Properties predicted by machine learning for known or invented materials (not first-principles results):

Formula; Symmetry; Case; Theory; Remark; Result
Ag2GaInSe4; I-4; In on Ga's site, in the growth that favours it most; ML-r²SCAN+rVV10 with HSE06 band edges; further charges may be stable; energy of defect formation with the Fermi level at the gap centre 0.03 eV
BaTaNbTe4; Pbcm; -; ML-hybrid DFT (HSE06); -; estimated bandgap energy 0.76 eV
β-Ga0.5Al1.5O3–β-In0.5Al1.5O3 heterointerface, pseudomorphic on β-Al0.25Ga1.75O3(001); -; -; an ML model of a dielectric-dependent hybrid+SOC; this method failed a lab check; conduction band step from the first layer to the second layer -0.49 eV
Hf5Mg10AlZn5; R-3m; -; ML-DFT (r2SCAN); -; formation energy per atom -0.08 eV atom⁻¹
Mo31CrO48; P21; -; ML-r²SCAN+U and HSE06; -; εs 13.1
Sn16In7TiTe4; P2/c; -; ML-hybrid DFT (HSE06); -; estimated bandgap energy 0.00 eV
Ca2FeIn; P4/mmm; -; ML-DFT (r2SCAN); -; plasma energy 4.11 eV
amorphous SiO2/HfO2 with an oxide layer of 50% Sc and 50% Tl; -; -; ML-DFT (r2SCAN); "a learned potential made the glass; this method failed a lab check; the HfO2 is largely crystalline"; Vth shift -0.715 V